Compound, Method, Work per unit area to rigidly separate the interface [J m-2]
rhenium(0001)/bismuth oxybromide monolayer contact, ML-r²SCAN+rVV10, 0.57
monolayer MoSe2 on AuIn2(111), ML-r²SCAN+rVV10, 0.44
purple plague (111)/molybdenum ditelluride monolayer contact, ML-r²SCAN+rVV10, 0.63
hafnium(0001)/tin diselenide monolayer contact, ML-r²SCAN+rVV10, 6.79
zinc(10-10)/platinum disulfide monolayer contact, ML-r²SCAN+rVV10, 0.51
copper(111)/zirconium diselenide monolayer contact, ML-r²SCAN+rVV10, 1.04
cobalt disilicide (110)/tin monoxide monolayer contact, ML-r²SCAN+rVV10, 1.43
antimony(0001)/germanium monosulfide monolayer contact, ML-r²SCAN+rVV10, 0.32
titanium diselenide/phosphorene monolayer contact, ML-r²SCAN+rVV10, 0.29
thallium(0001)/molybdenum diselenide monolayer contact, ML-r²SCAN+rVV10, 0.48
zirconium silicon sulfide/platinum diselenide monolayer contact, ML-r²SCAN+rVV10, 0.30
monolayer InSe on TiSe2, ML-r²SCAN+rVV10, 0.24
monolayer ZrS3 on VTe2, ML-r²SCAN+rVV10, 0.30
titanium nitride (100)/platinum diselenide monolayer contact, ML-r²SCAN+rVV10, 1.02
osmium(0001)/lead iodide monolayer contact, ML-r²SCAN+rVV10, 0.61
titanium diselenide/antimony telluride monolayer contact, ML-r²SCAN+rVV10, 0.27
monolayer HfS2 on NbN(100), ML-r²SCAN+rVV10, 1.54
monolayer arsenene on TaC(100), ML-r²SCAN+rVV10, 0.93
thallium(0001)/bismuth selenide monolayer contact, ML-r²SCAN+rVV10, 0.52
rhenium(10-10)/tin monoxide monolayer contact, ML-r²SCAN+rVV10, 1.93
monolayer SnSe on Pt(111), ML-r²SCAN+rVV10, 1.91
palladium(111)/tin monosulfide monolayer contact, ML-r²SCAN+rVV10, 2.01
silver(111)/platinum disulfide monolayer contact, ML-r²SCAN+rVV10, 0.89
hafnium(0001)/platinum ditelluride monolayer contact, ML-r²SCAN+rVV10, 2.05
cadmium(10-10)/platinum diselenide monolayer contact, ML-r²SCAN+rVV10, 0.50
monolayer MoTe2 on Pt(111), ML-r²SCAN+rVV10, 1.41
monolayer MoS2 on Ta2Se, ML-r²SCAN+rVV10, 0.35
monolayer PtS2 on Hf(0001), ML-r²SCAN+rVV10, 4.92
aluminum(100)/palladium diselenide monolayer contact, ML-r²SCAN+rVV10, 3.68
monolayer PtSe2 on NbSe2, ML-r²SCAN+rVV10, 0.31
vanadium nitride (100)/bismuth oxyiodide monolayer contact, ML-r²SCAN+rVV10, 0.39